{"compound": "LaY2ZrSi4Ag4", "space_group": "R3m", "method": "ML-r²SCAN", "bandgap calculated with spin–orbit coupling (SOC) [eV]": 0.00}